| formula | space group | functional | remark | highest phonon wavenumber at q = 0 (without LO–TO splitting) [1/cm] |
|---|---|---|---|---|
| monoclinic AgCuPtS2 | P21/c, No. 14 | ML-r2SCAN+rVV10 | without LO-TO splitting | 389 |
| monoclinic HfTaSbO6 | Cc, No. 9 | ML-r2SCANh | without LO-TO splitting | 892 |
| tetragonal Al2OSe2 | I41md, No. 109 | ML-r2SCAN+rVV10 | without LO-TO splitting | 782 |
| hexagonal SnMo3Se3 | P63/m, No. 176 | ML-r2SCAN | without LO-TO splitting | 295 |